These calculated values have been blurred a little, so none is exact

According to approximate HSE, interstitial C next to interstitial C in 4H-SiC (P63mc) has a (+1/0) level relative to the valence band maximum of 1.11 eV.

According to approximate HSE, an Al-for-Zr substitution neighboring a Sr-for-Zr substitution in m-zirconium oxide (remark: the host may rearrange around Al_Zr–Sr_Zr(0); the host may rearrange around Al_Zr–Sr_Zr(-1)) has a (0/-1) level relative to the valence band maximum of 0.52 eV.

According to approximate HSE, a Li-for-Ga substitution neighboring the Li interstitial in monoclinic gallia has a (0/-1) level relative to the valence band maximum of 1.79 eV.

At the approximate HSE level, F on O's site next to Mg on Al's site in alpha-Al2O3 (R-3c) shows a (0/-2) level relative to the valence band maximum of 8.16 eV.

At the approximate HSE level, an Al-for-Si substitution neighboring a N-for-O substitution in hafnon (hafnium(IV) silicate) (remark: Al_Si–N_O(+6) has rearranged away from the named sites; Al_Si–N_O(+6) may not be converged; Al_Si–N_O(+4) has rearranged away from the named sites) shows a (+6/+4) level relative to the valence band maximum of 0.51 eV.

At the approximate HSE level, C on N's site next to a vacancy of N in Si2N2O (Cmc21) (remark: C_N–v_N can rearrange into a lower defect) shows a (+3/+2) level relative to the valence band maximum of 0.86 eV.